According to ML-r²SCAN, a neutral S vacancy in NaIr(SO4)2 (space group C2/m) (S-rich) has a formation energy of 5.92 eV.